Surrogate-model predictions

[estimated HSE06] alpha-Al2O3, complex of a single F atom replacing O and Ca on the Al sublattice at nearest-neighbour separation (remark: shallow levels aren't counted): +1/0 level, VBM-referenced = 0.66 eV
[estimated HSE06] bulk 2H-WS2, Mg_W-V_W pair (remark: shallow levels aren't counted): energy of the -2/-3 transition above the valence band top = 1.25 eV